# Learned estimates of DFT results for materials that may not exist

Compound; Space group; System; Method; Remark; Acceptor ionization energy (0/−1) [eV]
Cu2Hg2O5; Pna21, #33; Hg_i; ML-HSE06; further charges may be stable; 1.8